These notes report only estimates from a machine-learned model of what the named methods would give, not calculations or measurements. Some random noise has been added.

For an overlayer of Pt(111) on rutile-type IrO2(110) with 12.5 atoms/nm² of C at the buried interface (remark: not checked against measurements), estimated r2SCAN gives the work of adhesion (energy per area to part the interface into relaxed surfaces, leaving the impurity where the energy is lower) as 2.0 J/m².
Using estimated r2SCAN+rVV10, we find that the film-substrate work of separation (including relaxation, with the impurity remaining on the surface where it is more stable) for a film of Ag(111) on corundum-type Al2O3(0001) with N at a coverage of 1/4 ML at the interface (remark: this method failed a lab check: a work of adhesion's change between two substrates) is 0.7 J/m².
Result for NbN(001) (rock salt structure) covered first with Mn at 0.50 monolayer coverage and then with Au(111) (remark: this method has passed no lab check, and failed one on pairs that react), estimated r2SCAN+rVV10 level, work of separation (relaxed separated slabs minus the joined interface, per unit area, with the impurity on its preferred side): 3.24 J/m².
For the relaxed work of adhesion of the Cr(110)/bixbyite-type Y2O3(110) junction incorporating Al at a dose of 1.4e15 cm^-2 (remark: not checked against measurements), estimated r2SCAN yields 1.3 J/m².
Estimated relaxed work of separation for the Pt(111)/La2O3(0001) (A-type sesquioxide structure) stack with N at 0.38 monolayer coverage between the layers (remark: not checked against measurements) (estimated r2SCAN): 0.84 J/m².
Property: work of separation (relaxed separated slabs minus the joined interface, per unit area, with the impurity on its preferred side); system: Sb(0001)/wurtzite-type ZnO(10-10) with 5.0 B atoms per square nanometre between film and substrate (remark: not checked against measurements); estimated r2SCAN value: about 0.46 J/m².
Density functional theory with estimated r2SCAN puts the interfacial work of separation for an overlayer of Bi(0001) on NiSi2(110) (fluorite structure) with a sheet density of 1.2e15 H atoms per cm² at the buried interface (remark: not checked against measurements) at 0.0 J/m².
For the work of separation after relaxation for the Co(0001)-on-zircon-type ScPO4(100) interface carrying Cl at a coverage of 1/3 ML (remark: this method failed a lab check: a work of adhesion's change between two substrates), the estimated r2SCAN+rVV10 value is about 0.37 J/m2.
System: Sn(100) bonded to matlockite-type LaOBr(001) with B impurities at 1.4e15 cm⁻² in between (remark: this method failed a lab check: a work of adhesion's change between two substrates); functional: estimated r2SCAN+rVV10; relaxed work of separation (cost per unit area of detaching the film, with the impurity on the more favourable face): 0.37 J/m².
The estimated r2SCAN functional places the relaxed separation energy per unit area for Co(0001) on Al-ended V2AlC(0001) (211 MAX structure) with 6.0e14 N atoms per square centimetre trapped beneath the film (remark: not checked against measurements) at about 3.4 J/m2.
Method: estimated r2SCAN; property: work of adhesion (energy per area to part the interface into relaxed surfaces, leaving the impurity where the energy is lower); structure: NiAl(110) on molybdenum disilicide-type MoSi2(001) with B at a coverage of 0.60 ML between them (remark: not checked against measurements); value: 1.98 J/m².
Using estimated r2SCAN, we find that the relaxed work of separation (cost per unit area of detaching the film, with the impurity on the more favourable face) for the Sr(001)/CrB-type YSi(010) interface after the addition of F at a dose of 2.4e14 cm^-2 (remark: not checked against measurements) is 0.9 J/m².
The work of separation (relaxed, with the impurity staying on whichever surface gives the lower energy) obtained with estimated r2SCAN for CoSi2(111) (fluorite structure) covered first with 6.4 Zr atoms per square nanometre and then with Sb(0001) (remark: not checked against measurements) is 1.9 J/m².
Applied to a film of In(101) on rock salt-type ZrC(001) with 5.4 atoms/nm² of N at the interface (remark: this method has passed no lab check, and failed one on pairs that react), estimated r2SCAN+rVV10 gives the relaxed work of adhesion as 1.1 J/m².
Turning to the Sn(100)/matlockite-type LaOBr(001) junction incorporating N at an areal density of 3.9 nm^-2 (remark: this method failed a lab check: a work of adhesion's change between two substrates), the estimated r2SCAN+rVV10 relaxed work of adhesion amounts to 0.4 J/m2.
When W-ended W2B(001) (CuAl2 structure) covered first with 3/4 ML of H and then with Mg(0001) (remark: this method has passed no lab check, and failed one on pairs that react) is treated with estimated r2SCAN+rVV10, the relaxed separation work (lower of the values for leaving the impurity on the film or on the substrate) is about 2.4 J/m2.
